At the ML-r2SCAN shifted to the HSE06 gap level, Rb3Hg2Cl2F5 in I4/mmm shows a n∞ of 1.7. At the ML-r²SCAN level, NaAl3Ge12Bi2O34 in P4 shows a predicted Eg^dir of 1.4 eV. At the ML-r2SCAN+rVV10 with HSE06 band edges level, rubidium auride oxide (110) on top of trigonal silicon nitride (10-10) shows a conduction band offset Ec(Rb3AuO) − Ec(Si3N4) of -3.8 eV. At the ML-r²SCAN level, SnY12O19 in P63/mmc shows a density-of-states mass md* for holes of 7 mₑ.